{"compound": "Co3Fe2Ga5V20C10", "space_group": "P-6m2, No. 187", "method": "ML-r2SCAN", "reflectance at the dip minimum [%]": 51}
{"compound": "TiV4B6", "space_group": "Cmmm", "method": "ML-r2SCAN", "E [GPa]": 579}
{"compound": "CaMg3ScAlCu", "space_group": "Amm2", "method": "ML-r2SCAN", "DOS at EF [per eV per atom]": 0.51}
{"compound": "BiYO3", "space_group": "Pnma, No. 62", "system": "interstitial Y, in the growth limit that most favours this defect", "method": "ML-r²SCAN with HSE06 band edges", "remark": "further charges may be stable", "charge-state +2 formation energy (EF at the VB maximum) [eV]": 2.0}